Estimates from a network trained on simulations for known or invented materials (not simulated directly).

We ran ML-r2SCAN with HSE06 band edges on the interface between Fe<sub>5</sub>Si<sub>3</sub> and AlSb(001) (remark: this method failed a lab check) and found that its E<sub>c</sub> − E<sub>F</sub> at the interface is 0.98 eV.
When the interface between LaSn<sub>3</sub> and 4H-SiC(000-1) is calculated with ML-r2SCAN with HSE06 band edges (remark: this method failed a lab check), the E<sub>c</sub> − E<sub>F</sub> at the interface is 2.49 eV.
When the interface between ScNiGa<sub>2</sub> and AlGaAs<sub>2</sub>(001) is calculated with ML-r2SCAN with HSE06 band edges (remark: this method failed a lab check), the E<sub>c</sub> − E<sub>F</sub> at the interface is 0.68 eV.
We ran ML-r2SCAN with HSE06 band edges on the interface between VIr and β-Ga<sub>2</sub>O<sub>3</sub>(100) (remark: this method failed a lab check) and found that its E<sub>c</sub> − E<sub>F</sub> at the interface is 0.41 eV.
We ran ML-r2SCAN with HSE06 band edges on the interface between V<sub>3</sub>Sb and AlN(000-1) (remark: this method failed a lab check) and found that its E<sub>c</sub> − E<sub>F</sub> at the interface is 2.16 eV.
We ran ML-r2SCAN with HSE06 band edges on the interface between Mo<sub>3</sub>Si and α-Ga<sub>2</sub>O<sub>3</sub>(0001) (remark: this method failed a lab check) and found that its E<sub>c</sub> − E<sub>F</sub> at the interface is 0.63 eV.
We ran ML-r2SCAN with HSE06 band edges on the interface between ScNi<sub>2</sub>Ga and SiGe(001) (remark: this method failed a lab check) and found that its E<sub>c</sub> − E<sub>F</sub> at the interface is 0.39 eV.
We ran ML-r2SCAN with HSE06 band edges on the interface between TiAl<sub>2</sub> and AlGaN<sub>2</sub>(000-1) (remark: this method failed a lab check) and found that its E<sub>c</sub> − E<sub>F</sub> at the interface is 1.28 eV.
We ran ML-r2SCAN with HSE06 band edges on the interface between ScPd and GaAs(001) (remark: this method failed a lab check) and found that its E<sub>c</sub> − E<sub>F</sub> at the interface is 0.36 eV.
When the interface between ScPd and Si(001), with interfacial In is calculated with ML-r2SCAN with HSE06 band edges (remark: this method failed a lab check), the E<sub>c</sub> − E<sub>F</sub> at the interface is 0.27 eV.
We ran ML-r2SCAN with HSE06 band edges on the interface between Ta<sub>5</sub>Si<sub>3</sub> and ZnO(10-10) (remark: this method failed a lab check) and found that its E<sub>c</sub> − E<sub>F</sub> at the interface is -0.09 eV.
We ran ML-r2SCAN with HSE06 band edges on the interface between Mg<sub>2</sub>Y and c-BN(001) (remark: this method failed a lab check) and found that its E<sub>c</sub> − E<sub>F</sub> at the interface is 3.22 eV.
We ran ML-r2SCAN with HSE06 band edges on the interface between LaIr<sub>2</sub> and ZnO(10-10) (remark: this method failed a lab check) and found that its E<sub>c</sub> − E<sub>F</sub> at the interface is -0.17 eV.
We ran ML-r2SCAN with HSE06 band edges on TiGe2 on 3C-SiC(001) (remark: this method failed a lab check) and found that its E<sub>c</sub> − E<sub>F</sub> at the interface is 0.33 eV.
We ran ML-r2SCAN with HSE06 band edges on the interface between RhSn<sub>2</sub> and 4H-SiC(0001) (remark: this method failed a lab check) and found that its E<sub>c</sub> − E<sub>F</sub> at the interface is 1.46 eV.
We ran ML-r2SCAN with HSE06 band edges on the interface between RhBi<sub>2</sub> and 4H-SiC(0001) (remark: this method failed a lab check) and found that its E<sub>c</sub> − E<sub>F</sub> at the interface is 1.40 eV.
When the interface between WN and Si(110), with interfacial Pd is calculated with ML-r2SCAN with HSE06 band edges (remark: this method failed a lab check), the E<sub>c</sub> − E<sub>F</sub> at the interface is 0.45 eV.
When IrSn on Si(110), with segregated Cl is calculated with ML-r2SCAN with HSE06 band edges (remark: this method failed a lab check), the E<sub>c</sub> − E<sub>F</sub> at the interface is 0.55 eV.
When the interface between LaIr<sub>5</sub> and InAs(110) is calculated with ML-r2SCAN with HSE06 band edges (remark: this method failed a lab check), the E<sub>c</sub> − E<sub>F</sub> at the interface is -0.53 eV.
We ran ML-r2SCAN with HSE06 band edges on the interface between Sc<sub>5</sub>Si<sub>3</sub> and 6H-SiC(000-1) (remark: this method failed a lab check) and found that its E<sub>c</sub> − E<sub>F</sub> at the interface is 0.94 eV.
When the interface between Sc<sub>3</sub>RuC<sub>4</sub> and InGaAs<sub>2</sub>(110) is calculated with ML-r2SCAN with HSE06 band edges (remark: this method failed a lab check), the E<sub>c</sub> − E<sub>F</sub> at the interface is -0.24 eV.
When the interface between V<sub>3</sub>B<sub>2</sub> and Ga<sub>2</sub>AsSb(110) is calculated with ML-r2SCAN with HSE06 band edges (remark: this method failed a lab check), the E<sub>c</sub> − E<sub>F</sub> at the interface is 0.05 eV.
We ran ML-r2SCAN with HSE06 band edges on the interface between TaGe<sub>2</sub> and SiGe(001) (remark: this method failed a lab check) and found that its E<sub>c</sub> − E<sub>F</sub> at the interface is 0.69 eV.
We ran ML-r2SCAN with HSE06 band edges on the interface between PtGe<sub>2</sub> and 6H-SiC(000-1) (remark: this method failed a lab check) and found that its E<sub>c</sub> − E<sub>F</sub> at the interface is 1.13 eV.